{"compound": "Sr2CuF8", "space_group": "P-1", "method": "ML-r2SCAN shifted to the HSE06 gap", "photon energy at which the direct absorption coefficient reaches 1 μm⁻¹ [eV]": 2.73}
{"compound": "cubic Ba₃Pt₄Al₄", "space_group": "I4̄3m", "method": "ML-DFT (r2SCAN)", "reflectance at the dip minimum [%]": 36.7}
{"compound": "Pnna SnWO4(010) on P-3c1 Mg4Ta2O9(0001)", "method": "ML-r2SCAN+rVV10", "interface dipole barrier [eV]": 0.51}
{"compound": "hexagonal Sc₂Ti₅MoN₈", "space_group": "P6/mmm", "method": "ML-DFT (r2SCAN)", "reflectivity for light of wavelength 650 nm [%]": 70.2}
{"compound": "SrNi2ZnGa2", "space_group": "P-3m1", "method": "ML-DFT (r2SCAN)", "elastic stiffness constant C13 [GPa]": 38}
{"compound": "Sr3BN3", "space_group": "P63/m", "system": "neutral Sr vacancy, Sr-rich", "method": "ML-DFT (r2SCAN)", "change in total magnetic moment [μ_B]": 1.30}
{"compound": "trigonal CaMgIn₂Al₂", "space_group": "P3̄m1", "method": "ML-DFT (r2SCAN)", "interband imaginary permittivity ε″ at 1 eV": 32.3}
{"compound": "RbAgUSe3", "space_group": "Cmcm", "method": "ML-r2SCAN+rVV10 shifted to the HSE06 gap", "refractive index n (λ = 589 nm)": 2.68}